Estimated by a model fitted to DFT

When migration of interstitial F in Au [Fm-3m] (fcc) is calculated with ML-predicted r2SCAN, the migration enthalpy is 0.41 eV.